{"compound": "CoFe4In3O12", "space_group": "P63/mmc", "method": "ML-r2SCAN+U", "vibrational free energy (50 K) [meV/atom]": 65.4}
{"compound": "Mg8N4Se", "space_group": "F-43m", "method": "ML-r²SCAN", "vibrational free energy (50 K) [meV/atom]": 60.3}
{"compound": "HfSe", "space_group": "Pnma", "method": "ML-r²SCAN", "vibrational free energy (50 K) [meV/atom]": 27.0}
{"compound": "DyBiV2O8", "space_group": "I-4m2", "method": "ML-r²SCAN", "vibrational free energy (50 K) [meV/atom]": 67.7}
{"compound": "MgIn2TeSe3", "space_group": "Pmm2", "method": "ML-r2SCAN+rVV10", "vibrational free energy (50 K) [meV/atom]": 25.1}
{"compound": "RbNaTiO3", "space_group": "C2/c", "method": "ML-r²SCAN", "vibrational free energy (50 K) [meV/atom]": 57.4}
{"compound": "Sr2GaIrO6", "space_group": "P21/c", "method": "ML-r²SCAN", "vibrational free energy (50 K) [meV/atom]": 56.9}
{"compound": "K2SrV4O12", "space_group": "P4/nbm", "method": "ML-r²SCAN", "vibrational free energy (50 K) [meV/atom]": 68.5}